RbNa2Mn3(P2O7)2I (C2/c, No. 15)
functional: ML-r²SCAN+U
bulk modulus: 59 GPa

SbH3C2O4F6 (Cc)
functional: ML-r²SCAN+rVV10 shifted to the HSE06 gap
Abbe number: 61.6

Sr4PdAu3 (Pmm2, No. 25)
functional: ML-r²SCAN
bulk modulus divided by modulus of rigidity: 2.14

Sr2NbBi (P4/mmm, No. 123)
functional: ML-r²SCAN
imaginary dielectric function ε2 (interband only) at 0.5 eV: 15.8

Fe7Si14NiPd7Pt5 (Pmmn, No. 59)
functional: ML-r²SCAN
ρ × λ (worst axis): 67 ×10⁻¹⁶ Ω m²

CaEu2Cu2O6 (C2/c)
functional: ML-r²SCAN
d ln M/d ln V: 0.11

Cs4MgSb2 (R-3m, No. 166)
functional: ML-r²SCAN+rVV10
energy offset of the second conduction band from the first: 0.95 eV

La2Si4Ni4Au (Cm, No. 8)
functional: ML-r²SCAN
imaginary part of the dielectric function at 633 nm: 14.2

ScIn3Sb4 (P-43m, No. 215)
functional: ML-r²SCAN+rVV10 and r²SCAN
maximum e33 over all directions: 0.07 C/m2

CuZn2TlSe4 (I-42m, No. 121)
functional: an ML model of an independent-particle absorption spectrum (r²SCAN+rVV10, shifted to HSE06's gap)
refractive index at 589 nm: 3.16

Cs3RbNa2Tl2Br2Cl6 (Cm)
functional: ML-r²SCAN+rVV10
net magnetic moment μ: 0.000 μB/atom

Be4ZnFe2CuGe6C2 (Pmmm)
functional: ML-r²SCAN
imaginary dielectric function ε2 (interband only) at 2 eV: 22.0